# Learned estimates of DFT results for known or invented materials (not calculations)

[ML-r2SCAN+rVV10] Fe(110) on KCl(001) (rock salt structure) (remark: this method failed a lab check): work of interfacial separation per unit area = 0.45 J/m²
[ML-r2SCAN+rVV10 with HSE06 band edges] Zn3TeS2 (Cc), Te on Zn's site, in the growth that favours it most (remark: further charges may be stable): formation energy with the Fermi level at midgap = 2.62 eV